ML estimates for real and hypothetical materials:

Calculations on melt-quenched amorphous germanium-antimony-sulfur (9 at.% Ge, 43 at.% Sb and 48 at.% S) with ML-r2SCAN with HSE06's shift (remark: a learned potential made the glass; this method failed a lab check) yield a predicted Tauc gap of 1.0 eV.

With ML-r2SCAN+rVV10, we obtain for amorphous Ti71La16B13 oxide (remark: a learned potential made the glass) a formation energy per atom of -3.3 eV per atom.

With ML-HSE06+SOC, we obtain for the junction between In$_{0.4375}$Ga$_{0.5625}$Sb and MgTe (substrate: In$_{0.875}$Ga$_{0.125}$As(110)) (remark: this method failed a lab check) a conduction band step from In$_{0.4375}$Ga$_{0.5625}$Sb to MgTe of 0.7 eV.

With ML-r2SCAN meta-GGA, we obtain for the I impurity in Ag at T = 600 K a grain boundary segregation free energy of -0.6 eV.

Calculations on CaZn$_3$S$_4$ [I$\bar{4}$2m] with ML-r2SCAN meta-GGA (remark: without LO-TO splitting) yield a highest phonon wavenumber at q = 0 (without LO–TO splitting) of 335 cm⁻¹.

Calculations on RbFrLiFeF$_6$ [F$\bar{4}$3m] with ML-r2SCAN, quasi-harmonic to first order yield a direction-averaged linear expansion coefficient α$_L$(300 K) computed with the r2SCAN functional of 36 10⁻⁶/K.

Calculations on the junction between β-AlGaO$_3$ and β-In$_{0.25}$Ga$_{1.75}$O$_3$ (substrate: β-Lu$_2$O$_3$($\bar{2}$01)) with an ML model of a dielectric-dependent hybrid+SOC (remark: this method failed a lab check) yield a valence band step from β-In$_{0.25}$Ga$_{1.75}$O$_3$ to β-AlGaO$_3$ of -0.1 eV.

Calculations on MgCCl6·6H2O [P21/c] with ML-r2SCAN+rVV10 yield a formation energy of -1.1 eV per atom.

With ML-HSE06 hybrid DFT, we obtain for Y$_6$As$_2$TeS$_3$ [C2/m] a predicted energy gap of 0.0 eV.

Calculations on the junction between LaScO$_3$ and NaNb$_{0.75}$Sb$_{0.25}$O$_3$ (substrate: SrTiO$_3$(001)) with an ML model of a dielectric-dependent hybrid+SOC (remark: this method failed a lab check) yield a valence band step from NaNb$_{0.75}$Sb$_{0.25}$O$_3$ to LaScO$_3$ of 0.3 eV.

Calculations on the (11$\bar{2}$) surface of Ra$_4$Hf$_3$TiO$_{12}$ [P2$_1$/m] with ML-r2SCAN meta-GGA yield an ionisation energy of 4.9 eV.

With ML-r2SCAN meta-GGA, we obtain for amorphous Si0.82P0.1Al0.08O2.01 (remark: a learned potential made the glass) a static dielectric constant of 4.0.